Within ML-r2SCAN+rVV10, a CuCrZrS4(010) slab (space group Pc) (from the bulk band edges) is found to have an ionization energy of 5.7 eV.
amorphous Cu64Zr36 oxide was studied in ML-r2SCAN with HSE06's shift (remark: a learned potential made the glass; this method failed a lab check), where its estimated Tauc band gap equals 3.8 eV.
Within ML-r2SCAN, Ac4Ni3TePt5Rh (space group Imm2) is found to have a shear modulus G of 32 GPa.
Within ML-r2SCAN, BaMg2V2O8 (space group I4_1cd) (T = 300 K) is found to have an isotopically pure lattice thermal conductivity of 2.2 W/m-K.